Estimated by a model fitted to DFT

Compound, Space group, System, Functional, Remark, Result
wurtzite BeO, P63mc, Nb on Be's site next to interstitial Cu, ML-predicted DFT-HSE06, shallow levels aren't counted, (5+/4+) defect level below the bottom of the conduction band 7.96 eV
diamond cubic Si, -, complex formed by a substitutional As impurity and a substitutional Re impurity (AsSi–ReSi), ML-estimated DFT-HSE06, shallow levels aren't counted, donor ionization energy (1+/0) 0.26 eV
zinc-blende BN, -, complex formed by a Sc-for-B substitution and the Cl interstitial (Sc_B–Cl_i), ML-DFT-HSE06, shallow levels aren't counted, donor ionization energy (1+/0) 2.19 eV
α-Al2O3, -, complex formed by a Sr-for-Al substitution and the Cu interstitial (Sr_Al–Cu_i), ML-DFT-HSE06, shallow levels aren't counted, (3+/2+) defect level below the bottom of the conduction band 7.72 eV
HfO4Zr, "Pc, no. 7", "complex formed by a Sr-for-Hf substitution and the Cr interstitial (Sr_Hf–Cr_i), ordered alloy", ML-predicted DFT-HSE06, shallow levels aren't counted, (0/1−) defect level below the bottom of the conduction band 2.3 eV
alpha-quartz O2Si, -, complex formed by the H interstitial and the N interstitial (H_i–N_i), ML-estimated DFT-HSE06, shallow levels aren't counted, (2+/1+) defect level below the bottom of the conduction band 7.19 eV
rutile O2Ti, "P42/mnm, no. 136", complex formed by an As-for-Ti substitution and a Cu-for-Ti substitution (AsTi–CuTi), ML-estimated DFT-HSE06, shallow levels aren't counted, (2+/1+) defect level below the bottom of the conduction band 3.15 eV
zinc-blende GaP, -, complex formed by a La-for-Ga substitution and a vacant Ga site (LaGa–VGa), ML-predicted DFT-HSE06, shallow levels aren't counted, (1−/2−) defect level below the bottom of the conduction band 1.26 eV
monoclinic HfO2, P21/c, In on Hf's site next to Mo on Hf's site, ML-DFT-HSE06, shallow levels aren't counted, donor ionization energy (1+/0) 2.85 eV
4H-CSi, "P63mc, no. 186", complex formed by a Ga-for-Si substitution and an In-for-C substitution (GaSi–InC), estimated DFT-HSE06, shallow levels aren't counted, donor ionization energy (1+/0) 2.16 eV
β-Si3N4, P63/m, Na on Si's site next to a vacancy of Si, ML-predicted DFT-HSE06, shallow levels aren't counted, (6−/7−) defect level below the bottom of the conduction band 1.48 eV
GaInO4Zn, "P2/m, no. 10", "complex formed by a Ca-for-Ga substitution and a La-for-Ga substitution (CaGa–LaGa), ordered alloy", ML-predicted DFT-HSE06, shallow levels aren't counted, (0/1−) defect level below the bottom of the conduction band 2.24 eV